ML-r2SCAN+rVV10 gives TiAs2Te6 (C2/m) an absorptive part ε2 of the complex permittivity for 633 nm light of 18.6. ML-DFT (r2SCAN) predicts that orthorhombic AuNbPtRh (Pmmm) has a ΔHf (incl. SOC) of -0.39 eV/atom. ML-DD-RSH-CAM predicts that tin on the tellurium site in orthorhombic O2Te (P212121) (remark: further charges may be stable) has a (-1/0) acceptor level below the conduction band of 2.35 eV. ML-r2SCAN+U+rVV10 gives MgCo2SnS6 (R3) an E(lowest non-FM order) − E(FM) of -1 meV per magnetic atom.